Au3MnCr2Se6 (gold manganese chromium selenide) (C2/m, no. 12) by ML-r²SCAN => spin polarisation of current 92 %